Neural-network predictions for known or invented materials.

| Crystal | Space group | Method | Largest principal value of ω_p [eV] |
|---|---|---|---|
| MnBiCr2O8 | Cm, #8 | ML-r2SCAN+U | 1.1 |